Machine-learning estimates for real and hypothetical materials (not simulated directly)

ML-r²SCAN+U run on V7NiH21S7F2 [P4/mmm], 300 K finished: isotopically pure κ_ph = 5.9 W/mK
an ML model of a learned potential run on amorphous Si59La30Al11 oxynitride with 6% N finished: ρ_mass = 3.73 g/cm3